Task: estimate the ML-HSE06 result for interstitial K in KAgZrTe3 in P21/m (remark: further charges may be stable).
Answer: (+/0) level relative to the valence band maximum 0.69 eV

Q: What does ML-r2SCAN give for the (20-1) surface of MgIn4Te7 in P21?
A: The IP is 5.49 eV.

Task: estimate the ML-r2SCAN+rVV10 with HSE06 band edges result for rhombohedral SrSn2As2(0001) on a tetragonal Sr2ZnN2(001) substrate (remark: this method failed a lab check).
Answer: n-type SBH 1.11 eV

Q: What does ML-HSE06+D3 give for In8Li5Cu3Te8 in Pm?
A: The formation enthalpy is -0.50 eV per atom.

Q: What does ML-r2SCAN+rVV10 give for amorphous Al52Ti33Hf15 oxide (remark: a learned potential made the glass)?
A: The modulus of elasticity in tension is 147 GPa.

Task: estimate the ML-r2SCAN result for TiNb9Fe12Pd3W5 in #8.
Answer: estimated electronic band gap 0.00 eV

Q: What does ML-r2SCAN+rVV10 give for MgZnCd6HgSe6S3 in P21/m?
A: The estimated electronic band gap is 1.17 eV.

Task: estimate the ML-r2SCAN+U result for CaCoSi2O6 in #25.
Answer: incompressibility 101 GPa

Q: What does ML-r2SCAN give for amorphous Ge60Sn40 oxide (remark: a learned potential made the glass)?
A: The DC dielectric constant is 9.7.

Task: estimate the ML model of the study of a defect (r2SCAN, against HSE06's band edges) result for a Fe_Ge center in Be2Ge2As3P in #5 (remark: further charges may be stable).
Answer: defect formation energy (DFE) with EF at the center of the band gap, under defect-favoring growth conditions 1.41 eV

Task: estimate the ML-HSE06 result for Y2InAs in R-3m.
Answer: estimated electronic band gap 0.00 eV

Task: estimate the ML-r2SCAN result for Ca2Pd7SnP3 in #194.
Answer: shear modulus G 40.1 GPa